Machine-learning estimates for materials that may not exist (not calculations)

K2Na(NH2)3 (space group P4_2/m, No. 84); ML-DFT (r2SCAN); hole effective mass: 8.4 m₀
PuTh3Au3C2O16 (space group R-3m, No. 166); ML-DFT (r2SCAN); hole effective mass: 6.0 m₀
ordered Mg0.25Zn0.75F2 (space group Cm, No. 8); ML-DFT (r2SCAN); hole effective mass: 4.1 m₀
C3H9Br2N (space group P2_1/c, No. 14); ML-r²SCAN+rVV10; hole effective mass: 5.8 m₀